A fitted model's guesses for materials that may not exist:

Compound, Space group, System, Functional, Remark, Result
Tl2YLaS4, P2/m, -, ML-r2SCAN+rVV10, -, mean electron effective mass 1.05 m_e
C4H6ZnN6O3, #14, -, ML-r2SCAN+rVV10, -, mean electron effective mass 9.1 m_e
GaZn7Ca2, #191, -, ML-r²SCAN, -, bulk modulus 63 GPa
MgGa2La, #12, -, ML-r²SCAN, -, formation energy -0.59 eV/atom
CuLiO2, #12, -, ML-r²SCAN, -, mean electron effective mass 0.92 m_e
ordered SnSe0.25S0.75 (001), #2, -, ML-r2SCAN+D4, -, ionization energy 4.79 eV
Pt3InNb5Zr2, #44, -, ML-r²SCAN, without LO-TO splitting, highest zone-center phonon frequency 263 cm-1
Hf on AlGaN2(000-1), -, -, ML-r2SCAN with HSE06 band edges, this method failed a lab check, electron barrier 1.00 eV
ZrC(100) contact to 1L Bi2Te3, -, -, ML-r2SCAN+rVV10, -, unrelaxed work of separation 0.51 J/m²
TaTiSe4, #10, -, ML-HSE06, -, predicted band gap 0.00 eV
Mo3Pb on amorphous ZrO2, -, -, ML-r²SCAN, a learned potential made the glass; this method failed a lab check, effective work function 4.22 eV
FrOH·H2O, #61, -, ML-r2SCAN+rVV10, -, formation energy -1.31 eV/atom
Sn2CsNa3O6, #12, -, ML-r2SCANh, -, static dielectric constant 9.9
Rh2NbTaSr4O12, #161, at 300 kelvin, ML-r²SCAN, -, isotopically pure lattice thermal conductivity 3.22 W/(m K)
glassy (ZrO2)0.94(GeO2)0.06, -, -, ML-r2SCAN+rVV10, a learned potential made the glass, density 5.47 g/cm³
TbAs(100) (Fm-3m)/LiH(100) (Fm-3m) contact, -, -, ML-r2SCAN+rVV10 with HSE06 band edges, this method failed a lab check; 4f levels left out, electron barrier 1.81 eV
"In0.125Ga0.875As0.5625P0.4375/In0.375Al0.25Ga0.375As0.125P0.875 heterojunction, pseudomorphic on GaAs(001)", -, -, ML-HSE06 + spin-orbit coupling, this method failed a lab check, electron barrier from the first layer into the second 0.19 eV
amorphous Nb41Mg35Pb24 oxide, -, -, ML-r2SCAN+rVV10, a learned potential made the glass, Young's modulus 68 GPa
Im-3m Fe(100) on P42/mnm RuIn3(100), -, -, ML-r2SCAN+rVV10 with HSE06 band edges, this method failed a lab check, electron barrier 0.22 eV
"In0.1875Ga0.8125P0.5Sb0.5/AlP heterojunction, pseudomorphic on GaP0.5625Sb0.4375(110)", -, -, ML-HSE06 + spin-orbit coupling, this method failed a lab check, hole barrier from the first layer into the second 1.23 eV
CsKSnF6, P312, -, ML-r²SCAN, -, static dielectric constant 5.00
glassy Ti33Se56S11, -, -, ML-r2SCAN+rVV10, a learned potential made the glass, formation energy -1.13 eV/atom
Bi5Pt (010), #8, -, ML-r²SCAN, -, surface energy 0.36 J/m2
CeBaNaSbO6, #131, -, ML-HSE06, -, electronic permittivity 4.04